Task: estimate the ML-r²SCAN+rVV10 result for a neutral missing S atom in Sr3CaS4 in Pm-3m.
Answer: ΔM_tot per vacancy 0.005 Bohr magnetons

Task: estimate the ML-r2SCAN result for a neutral missing O atom in YRhWO6 in Pna21.
Answer: ΔM_tot per vacancy 0.005 Bohr magnetons

Task: estimate the ML-r²SCAN+rVV10 result for a neutral missing Se atom in Ca3Mg2As2Se2 in R-3m.
Answer: ΔM_tot per vacancy 0.001 Bohr magnetons

Task: estimate the ML-HSE06+D3 result for a neutral missing S atom in TmAlS3 in Ama2 (remark: 4f moments left out).
Answer: ΔM_tot per vacancy 0.001 Bohr magnetons

Task: estimate the ML-r2SCAN result for a neutral missing N atom in MgTi4N5 in I4/m.
Answer: ΔM_tot per vacancy 0.000 Bohr magnetons

Q: What does ML-r2SCAN give for a neutral missing O atom in La6FeNb3O18 in P1?
A: The ΔM_tot per vacancy is 0.019 Bohr magnetons.

Task: estimate the ML-r²SCAN+rVV10 result for a neutral Te vacancy in YTlTe3 in R3m.
Answer: ΔM_tot per vacancy 0.000 Bohr magnetons

Task: estimate the ML-r2SCAN result for a neutral missing O atom in La3YbO4Se3 in Amm2.
Answer: ΔM_tot per vacancy 0.072 Bohr magnetons

Task: estimate the ML-r²SCAN+rVV10 result for a neutral missing O atom in InTaO3 in R-3.
Answer: ΔM_tot per vacancy 0.001 Bohr magnetons

Task: estimate the ML-r2SCAN result for a neutral missing Ac atom in Ac3Ag8 in Im-3m.
Answer: ΔM_tot per vacancy -0.001 Bohr magnetons

Task: estimate the ML-r²SCAN+rVV10 result for a neutral missing In atom in In6AsSeN3 in P2/m.
Answer: ΔM_tot per vacancy 0.000 Bohr magnetons

Task: estimate the ML-r2SCAN result for a neutral O vacancy in Ba4Nd2Ta2TiO14 in P-1 (remark: 4f moments left out).
Answer: ΔM_tot per vacancy 0.011 Bohr magnetons